Machine-learning estimates, not calculations

surrogate hybrid DFT (HSE06) run on α-quartz SiO2 (P3221), Ga_O–Hf_Si complex (remark: shallow levels aren't counted) finished: transition level above valence band (+4/+3) = 0.73 eV
estimated hybrid DFT (HSE06) run on HfO2 (Pca21), Sr on Hf's site next to interstitial Co (remark: shallow levels aren't counted) finished: transition level above valence band (-1/-2) = 4.68 eV
surrogate hybrid DFT (HSE06) run on α-Al2O3, Ca_Al–Na_i complex finished: binding energy (positive if they attract) (Fermi level at the conduction band's bottom) = 0.21 eV
ML-estimated hybrid DFT (HSE06) run on BN (F-43m), Mo_B–V_N complex finished: binding energy (positive if they attract) (Mo_B(0) + v_N(+1) → Mo_B–v_N(+1)) = 3.79 eV
estimated hybrid DFT (HSE06) run on beta-Ga2O3 (C2/m), Al_Ga–Si_O complex finished: binding energy (positive if they attract) (between neutral defects) = -0.24 eV
ML-hybrid DFT (HSE06) run on wurtzite AlN (P63mc), Mg_Al–N_i complex finished: binding energy (positive if they attract) (Fermi level at mid-gap) = 0.36 eV
ML-hybrid DFT (HSE06) run on InGaZnO4 (P2/m), O_In–Si_O complex, ordered alloy phase finished: binding energy (positive if they attract) (O_In(+1) + Si_O(0) → O_In–Si_O(+1)) = 3.86 eV
ML-predicted hybrid DFT (HSE06) run on 4H-SiC (P63mc), Sn on Si's site next to interstitial F finished: binding energy (positive if they attract) (Sn_Si(0) + F_i(+1) → Sn_Si–F_i(+1)) = 0 eV
ML-predicted hybrid DFT (HSE06) run on ZB GaAs, B_Ga–Ge_Ga complex finished: binding energy (positive if they attract) (Fermi level at the valence band's top) = -0.03 eV
ML-predicted hybrid DFT (HSE06) run on baddeleyite (ZrO2), Al_Zr–Li_Zr complex finished: binding energy (positive if they attract) (between neutral defects) = 1.37 eV
ML-hybrid DFT (HSE06) run on zinc blende CdTe, migration of the N interstitial, neutral charge state finished: migration barrier = 0.9 eV
ML-hybrid DFT (HSE06) run on diamond cubic Si, Co_Si–N_Si complex finished: binding energy (positive if they attract) (Fermi level at mid-gap) = 1.51 eV
surrogate hybrid DFT (HSE06) run on quartz-type GeO2, Mg_Ge–F_i complex (remark: shallow levels aren't counted) finished: transition level below conduction band (-1/-2) = 2.04 eV
surrogate DFT (r2SCAN) run on fluorite-type CaF2, vacancy-assisted diffusion of substitutional As on F sites, 1+ charge state finished: migration barrier = 1.91 eV
surrogate hybrid DFT (HSE06) run on bixbyite In2O3, migration of the Ge interstitial, 2+ charge state finished: migration barrier = 1.26 eV
ML-estimated hybrid DFT (HSE06) run on rhombohedral LaAlO3, B_Al–La_i complex (remark: shallow levels aren't counted) finished: transition level above valence band (0/-1) = 5.29 eV
ML-estimated hybrid DFT (HSE06) run on hexagonal GaN, Sn_Ga–Zr_Ga complex finished: binding energy (positive if they attract) (Sn_Ga(+1) + Zr_Ga(+1) + 2 e⁻ → Sn_Ga–Zr_Ga(0)) = -0.28 eV
ML-predicted hybrid DFT (HSE06) run on beta-Si3N4 (P63/m), Ge_Si–Zn_Si complex finished: binding energy (positive if they attract) (Ge_Si(0) + Zn_Si(-1) → Ge_Si–Zn_Si(-1)) = 0.02 eV
estimated DFT (r2SCAN) run on TiO2 (P42/mnm), W migration by the interstitial mechanism, rutile, charge +4 finished: migration barrier = 1.72 eV
estimated DFT (r2SCAN) run on tetragonal SnO, migration of the Be interstitial, 2+ charge state finished: migration barrier = 0.73 eV
ML-hybrid DFT (HSE06) run on zinc-blende AlAs (F-43m), interstitial Cl next to interstitial Fe finished: binding energy (positive if they attract) (Cl_i(0) + Fe_i(0) → Cl_i–Fe_i(0)) = 0.83 eV
ML-predicted hybrid DFT (HSE06) run on CuAu-I ordered InGaAs2 (P-4m2), B_In–C_In complex, ordered alloy phase finished: binding energy (positive if they attract) (B_In(0) + C_In(+1) → B_In–C_In(+1)) = -0.07 eV
ML-estimated hybrid DFT (HSE06) run on zircon-type HfSiO4, Re_Hf–Te_O complex finished: binding energy (positive if they attract) (Re_Hf(-2) + Te_O(0) → Re_Hf–Te_O(-2)) = 1.72 eV
surrogate hybrid DFT (HSE06) run on HfZrO4 (Pc), K_Hf–V_O complex, ordered alloy phase (remark: shallow levels aren't counted) finished: transition level above valence band (+2/+1) = 0.71 eV
ML-predicted hybrid DFT (HSE06) run on diamond-cubic Ge, migration of the Cr interstitial, neutral charge state finished: migration barrier = 0.56 eV
surrogate hybrid DFT (HSE06) run on rhombohedral LiTaO3, migration of the Hf interstitial, 4+ charge state finished: migration barrier = 2.45 eV
ML-hybrid DFT (HSE06) run on cubic Y2O3 (Ia-3), Ga_Y–Mn_i complex finished: binding energy (positive if they attract) (Ga_Y(-1) + Mn_i(0) → Ga_Y–Mn_i(-1)) = 1.25 eV
ML-predicted DFT (r2SCAN) run on C (Fd-3m), Pd migration by the interstitial mechanism, diamond-cubic, charge +1 finished: migration barrier = 2.14 eV
ML-hybrid DFT (HSE06) run on zinc blende GaSb (F-43m), Cl_i–H_i complex (remark: shallow levels aren't counted) finished: transition level above valence band (+2/0) = 0.03 eV
surrogate hybrid DFT (HSE06) run on 2H-WS2 (P63/mmc), Fe_W–K_i complex finished: binding energy (positive if they attract) (Fe_W(0) + K_i(+1) → Fe_W–K_i(+1)) = 0.13 eV
ML-predicted hybrid DFT (HSE06) run on Si2N2O (Cmc21), Cu_Si–H_i complex (remark: shallow levels aren't counted) finished: transition level below conduction band (+1/0) = 6.4 eV